# Learned estimates of DFT results for known or invented materials

| crystal | functional | remark | metal gate effective work function [eV] |
|---|---|---|---|
| Bi3Ir deposited on a-ZrO2 | ML-r2SCAN meta-GGA | a learned potential made the glass; this method failed a lab check | 4.3 |
| crystalline TaVN2 deposited on a-HfO2, with 4.5 interfacial O atoms per nm² | ML-r2SCAN meta-GGA | a learned potential made the glass; this method failed a lab check | 4.9 |
| Ru3Tc on amorphous ZrO2 with 4.5 O/nm² between them | ML-r2SCAN meta-GGA | a learned potential made the glass; this method failed a lab check | 4.8 |
| Ru3Pd on amorphous Al2O3 | ML-r2SCAN meta-GGA | a learned potential made the glass; this method failed a lab check | 4.6 |
| crystalline Mo3Ta on amorphous Al2O3 with 7 O/nm² between them | ML-r2SCAN meta-GGA | a learned potential made the glass; this method failed a lab check | 4.8 |
| SiZr deposited on a-SiO2 | ML-r2SCAN meta-GGA | a learned potential made the glass; this method failed a lab check | 3.8 |
| Ti3Cu deposited on a-Al2O3 | ML-r2SCAN meta-GGA | a learned potential made the glass; this method failed a lab check | 3.8 |
| BaGa on amorphous Al2O3 | ML-r2SCAN meta-GGA | a learned potential made the glass; this method failed a lab check | 3.2 |
| crystalline BaN deposited on a-HfSiO4, with 7 interfacial O atoms per nm² | ML-r2SCAN meta-GGA | a learned potential made the glass; this method failed a lab check | 4.0 |
| Cu3Tc deposited on a-Al2O3, with 4.5 interfacial O atoms per nm² | ML-r2SCAN meta-GGA | a learned potential made the glass; this method failed a lab check | 5.3 |
| crystalline PtTa deposited on a-SiO2 | ML-r2SCAN meta-GGA | a learned potential made the glass; this method failed a lab check | 4.4 |
| Fe3W on amorphous Al2O3 with 7 O/nm² between them | ML-r2SCAN meta-GGA | a learned potential made the glass; this method failed a lab check | 5.2 |
| V3Zr deposited on a-Al2O3 | ML-r2SCAN meta-GGA | a learned potential made the glass; this method failed a lab check | 3.7 |
| crystalline OsRh on amorphous HfSiO4 | ML-r2SCAN meta-GGA | a learned potential made the glass; this method failed a lab check | 5.1 |
| Zr deposited on a-HfSiO4 | ML-r2SCAN meta-GGA | a learned potential made the glass; this method failed a lab check | 3.9 |
| crystalline TaLuC2 deposited on a-ZrO2 | ML-r2SCAN meta-GGA | a learned potential made the glass; this method failed a lab check | 4.2 |
| Ru3W deposited on a-ZrO2 | ML-r2SCAN meta-GGA | a learned potential made the glass; this method failed a lab check | 4.4 |
| crystalline Mo3Ru deposited on a-ZrO2, with 2 interfacial O atoms per nm² | ML-r2SCAN meta-GGA | a learned potential made the glass; this method failed a lab check | 4.2 |
| largely disordered W3Mg on amorphous ZrO2 with 7 O/nm² between them | ML-r2SCAN meta-GGA | a learned potential made the glass; this method failed a lab check | 3.8 |
| Zr3In deposited on a-HfO2 | ML-r2SCAN meta-GGA | a learned potential made the glass; this method failed a lab check | 3.5 |
| crystalline Ca3MgN4 deposited on a-ZrO2 | ML-r2SCAN meta-GGA | a learned potential made the glass; this method failed a lab check | 3.7 |
| crystalline Nb3ScN4 on amorphous HfO2 with 2 O/nm² between them | ML-r2SCAN meta-GGA | a learned potential made the glass; this method failed a lab check | 4.4 |
| Co3Al on amorphous SiO2 | ML-r2SCAN meta-GGA | a learned potential made the glass; this method failed a lab check | 4.1 |
| crystalline Mo3ScN4 on amorphous ZrO2 with 7 O/nm² between them | ML-r2SCAN meta-GGA | a learned potential made the glass; this method failed a lab check | 5.0 |
| crystalline AuTi on amorphous HfO2 with 2 O/nm² between them | ML-r2SCAN meta-GGA | a learned potential made the glass; this method failed a lab check | 4.0 |
| crystalline AlY on amorphous ZrO2 | ML-r2SCAN meta-GGA | a learned potential made the glass; this method failed a lab check | 3.5 |
| largely disordered CrZr deposited on a-HfO2, with 7 interfacial O atoms per nm² | ML-r2SCAN meta-GGA | a learned potential made the glass; this method failed a lab check | 3.6 |
| Cr3Ag deposited on a-SiO2 | ML-r2SCAN meta-GGA | a learned potential made the glass; this method failed a lab check | 3.9 |
| Mo3Si deposited on a-SiO2 | ML-r2SCAN meta-GGA | a learned potential made the glass; this method failed a lab check | 4.1 |
| Ti3Mo deposited on a-HfO2 | ML-r2SCAN meta-GGA | a learned potential made the glass; this method failed a lab check | 3.6 |
| crystalline LaNbN2 deposited on a-HfO2 | ML-r2SCAN meta-GGA | a learned potential made the glass; this method failed a lab check | 3.4 |
| crystalline IrNb on amorphous HfO2 with 4.5 O/nm² between them | ML-r2SCAN meta-GGA | a learned potential made the glass; this method failed a lab check | 4.5 |